Machine-learning estimates, not calculations

According to surrogate r2SCAN+rVV10, hexagonal Ti(0001) grown on tetragonal TaMoN(001) has a work of separation per unit area of 3.4 J/m^2. According to surrogate r2SCAN+rVV10, Pb(111) in contact with NiSi$_2$(110) (remark: this method has passed no lab check, and failed one on pairs that react) has an interface separation energy of 1.2 J/m^2. At the surrogate r2SCAN+rVV10 level, P63/mmc Hf(10-11) on Pnma TlAgTe(101) (remark: this method failed a lab check: work of separation) shows a work of separation per unit area of 2.1 J/m^2. At the surrogate r2SCAN+rVV10 level, Fd-3m HfMo2(111) on P6/mmm TaB2(10-12) shows a work of separation per unit area of 4.7 J/m^2. According to surrogate r2SCAN+rVV10, cubic Ir$_2$P(111) grown on rhombohedral NaYS$_2$(0001) (remark: this method failed a lab check: work of separation) has a work of separation per unit area of 0.9 J/m^2. According to surrogate r2SCAN+rVV10, orthorhombic CaTi$_2$O$_4$(021) grown on W(110) (Im$\bar{3}$m) has a work of separation per unit area of 3.8 J/m^2. According to surrogate r2SCAN+rVV10, cubic Li$_3$Sb(111) grown on orthorhombic YCuS$_2$(001) has a work of separation per unit area of 0.8 J/m^2. At the surrogate r2SCAN+rVV10 level, orthorhombic BaAu$_2$P$_4$(001) grown on tetragonal BaTiO$_3$(110) shows a work of separation per unit area of 0.8 J/m^2. At the surrogate r2SCAN+rVV10 level, orthorhombic Ba$_3$GeO(010) grown on tetragonal SrWO$_4$(001) shows a work of separation per unit area of 0.9 J/m^2. At the surrogate r2SCAN+rVV10 level, cubic TmTl(111) grown on hexagonal Zn(0001) shows a work of separation per unit area of 1.8 J/m^2. According to surrogate r2SCAN+rVV10, Pm-3m Ni3Si(110) on P21/m TaS3(10-1) has a work of separation per unit area of 2.1 J/m^2. At the surrogate r2SCAN+rVV10 level, P4/mmm TaRu(110) on I-42d ZnGeP2(100) (remark: this method failed a lab check: work of separation) shows a work of separation per unit area of 2.9 J/m^2. According to surrogate r2SCAN+rVV10, cubic Ca$_2$Nb$_2$O$_7$(110) grown on cubic InAs(110) has a work of separation per unit area of 0.4 J/m^2. According to surrogate r2SCAN+rVV10, orthorhombic MoP$_2$(111) grown on hexagonal Re(10$\bar{1}$0) has a work of separation per unit area of 4.1 J/m^2. According to surrogate r2SCAN+rVV10, Cu2ZnGeS4(001) (I-42m) covered by Re(10-10) (P63/mmc) (remark: this method failed a lab check: work of separation) has a work of separation per unit area of 1.9 J/m^2. According to surrogate r2SCAN+rVV10, P21/m ZrSe3(001) on Pa-3 FeS2(100) has a work of separation per unit area of 0.3 J/m^2. According to surrogate r2SCAN+rVV10, cubic Cu$_3$Au(111) grown on rhombohedral MgB$_9$N(0001) (remark: this method failed a lab check: work of separation) has a work of separation per unit area of 3 J/m^2. According to surrogate r2SCAN+rVV10, hexagonal Nb$_4$AlC$_3$(0001) grown on cubic BeTe(110) (remark: this method failed a lab check: work of separation) has a work of separation per unit area of 2.1 J/m^2. At the surrogate r2SCAN+rVV10 level, P63/mmc C(0001) on P63/mmc MoSe2(0001) (remark: this method failed a lab check: work of separation) shows a work of separation per unit area of 0.4 J/m^2. According to surrogate r2SCAN+rVV10, cubic Pt(110) grown on cubic Ta$_3$Al$_2$C(110) has a work of separation per unit area of 6.4 J/m^2. According to surrogate r2SCAN+rVV10, hexagonal Mg(0001) grown on hexagonal ZnO(11$\bar{2}$0) (remark: this method failed a lab check: work of separation) has a work of separation per unit area of 1.5 J/m^2. According to surrogate r2SCAN+rVV10, tetragonal HfSiS(001) grown on tetragonal Sm$_2$O$_2$Te(102) (remark: this method failed a lab check: work of separation) has a work of separation per unit area of 0.5 J/m^2. According to surrogate r2SCAN+rVV10, Sn(100) in contact with N-terminated Ta$_2$N(11$\bar{2}$1) (remark: this method has passed no lab check, and failed one on pairs that react) has an interface separation energy of 1.1 J/m^2. At the surrogate r2SCAN+rVV10 level, tetragonal Ti$_5$Si$_4$(001) grown on tetragonal Hf$_2$Si(001) shows a work of separation per unit area of 4 J/m^2. According to surrogate r2SCAN+rVV10, Fm-3m Pt(111) on C2/m NbSb2(10-1) has a work of separation per unit area of 2.4 J/m^2. According to surrogate r2SCAN+rVV10, hexagonal Ti$_2$GaN(0001) grown on hexagonal Er(10$\bar{1}$1) has a work of separation per unit area of 3.3 J/m^2. According to surrogate r2SCAN+rVV10, orthorhombic HfSi(210) grown on cubic MgTe$_2$(100) (remark: this method failed a lab check: work of separation) has a work of separation per unit area of 1.1 J/m^2. According to surrogate r2SCAN+rVV10, rhombohedral CuRhO$_2$(10$\bar{1}$1) grown on cubic GaN(110) has a work of separation per unit area of 2.2 J/m^2. At the surrogate r2SCAN+rVV10 level, cubic LaPd$_3$(111) grown on tetragonal RbAgO(101) (remark: this method failed a lab check: work of separation) shows a work of separation per unit area of 1.4 J/m^2. At the surrogate r2SCAN+rVV10 level, Rh(001) in contact with AlN(11$\bar{2}$0) (remark: this method failed its lab check) shows an interface separation energy of 2.7 J/m^2. At the surrogate r2SCAN+rVV10 level, I4/m CsAgO(110) on Pm-3m TlBr(110) shows a work of separation per unit area of 0.5 J/m^2. According to surrogate r2SCAN+rVV10, Fm-3m LaTe(100) on P63/mmc GaS(0001) (remark: this method failed a lab check: work of separation) has a work of separation per unit area of 0.5 J/m^2.